Surrogate-model predictions

At the ML-HSE06 level, Ag on the Ga site paired with a V_Ga vacancy in wurtzite GaN (P63mc) (remark: shallow levels aren't counted) shows a thermodynamic 0/-1 level above the valence band of 1.52 eV.